Estimates, from a fitted model

ML-estimated longitudinal sound speed [km/s]:
Cu3AsO4: 4.8
lutetium chromium germanide (LuCrGe): 4.4
Cd0.2Ga0.8Te0.09Sb0.91: 4.0
thulium lutetium germanide (Tm2Lu2Ge3): 4.0
ZnSiSb2: 4.5
LiNi0.2975Ba0.0525Al0.15Co0.5O2: 7.0
Si2Pd: 5.8
KBiSO: 3.4